This document contains no calculations or measurements, only machine-learned estimates of what each named method would give. Some random noise has been added.

Note that the surrogate r2SCAN segregation energy (final minus initial energy as the dopant leaves the semiconductor interior for the best interface site) for substitutional C on the Ge site located at the Ge(111)/ZrGe₂ boundary (remark: an idealized interface) is -0.8 eV.
If surrogate r2SCAN+rVV10 is used for the Rh(111)-on-SiO₂(101) (α-cristobalite type) interface carrying N at 0.33 monolayer coverage (remark: this method failed a lab check: a work of adhesion's change between two substrates), the resulting relaxed film-substrate work of separation is about 0.2 J/m2.
The table lists the surrogate HSE06 binding energy (positive if they attract) (between neutral defects) for the Ti-Ti pair (Ti(i)–Ti(i)) in cubic Sc2O3 as 0.6 eV.
Modelling a pair made of vanadium at an interstitial site and Zn at an interstitial site in ceria (CeO2) (Fm-3m) with surrogate HSE06, one finds that the pair binding energy (neutral defects, positive means attraction) is 1.0 eV.
Surrogate r2SCAN+rVV10 | the Bi(0001)/Fe2P-type Pd₂Si(0001) stack with F at an areal density of 9.0 nm^-2 between the layers (remark: this method has passed no lab check, and failed one on pairs that react) | separation energy per unit area (after relaxation, impurity kept on the side that minimizes the energy) | about 0.75 J/m2
For the titanium–beryllium complex (Ti_i–Be_Al) in rhombohedral perovskite LaAlO3, surrogate HSE06 gives the E_bind (neutral defects, energy released on pairing) as 6.5 eV.
For Ni on Si's site next to interstitial Cr in diamond cubic Si (Fd-3m), the association energy for neutral defects (> 0 is attractive) at the surrogate HSE06 level of theory is 2.00 eV.
When the NiAl(110)/Si-terminated 312 MAX-type Ti₃SiC₂(0001) interface after the addition of 13.4 atoms/nm² of B (remark: this method has passed no lab check, and failed one on pairs that react) is treated with surrogate r2SCAN+rVV10, the impurity-modified work of separation is 2.2 J/m2.
Method: surrogate r2SCAN; property: work of separation (relaxed, with the impurity staying on whichever surface gives the lower energy); structure: the Cu(111)-on-ZrO₂(101) (tetragonal zirconia type) interface carrying B at an areal density of 8.8 nm^-2 (remark: not checked against measurements); value: 1.1 J/m2.
Checked the surrogate HSE06 binding energy (positive if they attract) (between neutral defects) for Sb on O's site next to interstitial N in bixbyite In2O3 (Ia-3) and got about 2.53 eV.
The predicted interfacial work of separation for an interface holding 11.2 atoms of B per square nanometre between In(101) and rutile-type RuO₂(110) (remark: this method has passed no lab check, and failed one on pairs that react), using surrogate r2SCAN+rVV10, is about 1.15 J/m2.
